Predictions of a model fitted to DFT for known or invented materials (not calculations):

When a lithium-for-cadmium substitution (LiCd) in tetragonal Cd2GeSiP4 in I-4 is calculated with ML-HSE (remark: further charges may be stable), the (0/1-) charge transition level above the VBM is 0.02 eV.

When the RuAl(110)/monolayer ZrS2 contact is calculated with ML-r2SCAN+rVV10 with HSE06 band edges (remark: this method failed a lab check), the electron Schottky barrier is 0.57 eV.

When non-crystalline B–Nb–Zr–O (34.9 at.% B, 2.3 at.% Nb, 1.6 at.% Zr and 61.2 at.% O) is calculated with ML-r²SCAN (remark: a learned potential made the glass), the static k value is 4.55.

We ran ML-r²SCAN on cubic Pb2ScSbO6 (lead scandium antimonate) in Pa-3 and found that its high-frequency relative permittivity is 5.45.

We ran ML-r2SCAN+rVV10 on bilayer NaB(OH)4 (remark: this method failed a lab check) and found that its work of separation is 0.563 J m-2.

We ran ML-r²SCAN on tetragonal SrFe2F8 in P4/mmm and found that its bulk elastic modulus is 81 GPa.

When monoclinic Fe3Cu10Bi5O24 in P21/c is calculated with ML-r2SCAN+U and HSE06, the ε_s is 21.4.

We ran ML-r²SCAN on hexagonal RhPt3Al2 (10-14) in P63/mmc and found that its work function φ is 4.89 eV.

We ran ML-r²SCAN on tetragonal U3Co4Ge7 in I4/mmm and found that its shear modulus of elasticity is 71 GPa.

We ran ML-r2SCAN with HSE06 band edges on an oxygen interstitial (O(i)) in orthorhombic CuGa2O4 (copper(II) gallate) in Imma (in the growth that favours it most) (remark: further charges may be stable) and found that its defect formation energy at mid-gap is 3.21 eV.

We ran ML-r2SCAN+rVV10 on the (110) surface of ZnGa2SnN4 in Pmn21 and found that its VBM depth below vacuum is 5.77 eV.

We ran ML-r2SCAN+rVV10 on VBr2 (2L) (remark: this method failed a lab check) and found that its work of separation is 0.205 J m-2.

When bilayer BeSe is calculated with ML-r2SCAN+rVV10 (remark: this method failed a lab check), the work of separation is 0.330 J m-2.

When non-crystalline Si–Mg–O–N (25.5 at.% Si, 14.9 at.% Mg, 47.1 at.% O and 12.5 at.% N) is calculated with ML-r2SCAN+rVV10 (remark: a learned potential made the glass), the formation energy relative to the pure elements is -2.55 eV/atom.

We ran ML-r²SCAN on WIr on Si(111) and found that its interface energy per unit area is -0.07 J m-2.

When monoclinic Lu2ZnO4 in C2/m is calculated with ML-r²SCAN, the bulk elastic modulus is 138 GPa.

We ran ML-r²SCAN on tetragonal RuPd4Al5 in P4/mmm and found that its shear modulus of elasticity is 73 GPa.

We ran ML-r2SCAN+rVV10 on the AlN(11−20) (wurtzite type)/Au(001) interface (remark: this method failed a lab check) and found that its work of separation is 1.54 J m-2.

When non-crystalline In–Si–Ga–Zn–O (17.2 at.% In, 11.5 at.% Si, 6.9 at.% Ga, 2.7 at.% Zn and 61.8 at.% O) is calculated with ML-r2SCAN+rVV10 (remark: a learned potential made the glass), the elastic modulus (E) is 93 GPa.

When tetragonal NbAu5Rh2 in P-4m2 is calculated with ML-r²SCAN, the shear modulus of elasticity is 46.1 GPa.

When a NbW/ZrO2 gate stack, with 2 interfacial O atoms per nm² is calculated with ML-r²SCAN (remark: a learned potential made the glass), the unrelaxed work of separation is 3.54 J m-2.

When the neutral oxygen vacancy (VO) in rhombohedral Mg4NiO5 in R-3m (O-rich) is calculated with ML-r2SCAN+U, the defect formation energy is 6.43 eV.

When the magnesium vacancy (VMg) in monoclinic Mg2(NO3)(OH)3 in P21 is calculated with ML-DD-RSH-CAM (remark: further charges may be stable), the (1+/0) charge transition level above the VBM is 2.62 eV.

When a Pt3Pd/SiO2 gate stack is calculated with ML-r²SCAN (remark: a learned potential made the glass; this method failed a lab check), the effective work function (EWF) is 5.02 eV.

We ran ML-r²SCAN on amorphous Al62Mg29Hf9 oxide (remark: a learned potential made the glass) and found that its static k value is 9.9.

When orthorhombic TlGa2Ag3Hg2S8 in Pmn21 is calculated with ML-r²SCAN, the α_V/3 at 300 K is 6.5 ppm/K.

When Mn and Pd on each other's sites in monoclinic Mn2Pd8Sn in C2/m (charge: 0) is calculated with ML-r²SCAN, the E_f (close antisite pair) is 0.12 eV.

When In(101) on SnO2(101) (rutile structure) is calculated with ML-r2SCAN+rVV10 with HSE06 band edges, the electron Schottky barrier is -0.29 eV.

We ran ML-r2SCAN+rVV10 with HSE06 band edges on the Li2CO3(001) (zabuyelite type)/Fe(110) interface and found that its electron Schottky barrier is 3.53 eV.

When trigonal ZrVAt6 in P-31m is calculated with ML-r2SCAN and r2SCAN+rVV10, the ε_s is 8.7.

When the KBr(001) (rock salt type)/Tl(0001) interface is calculated with ML-r2SCAN+rVV10 with HSE06 band edges, the electron Schottky barrier is 2.12 eV.

We ran ML-r2SCAN+U on TlBa2PuO6 in C2 and found that its predicted band-gap energy is 1.56 eV.